Surrogate-model predictions for materials that may not exist (not first-principles results):

crystal & space group & theory & estimated band gap [eV] \\
\hline
InGeTe$_{8}$Pt$_{2}$ & C2/m, no. 12 & ML-HSE06 & 0.0 \\
Cs2InBr5 & P4/mmm & ML-QSGW & 5.1 \\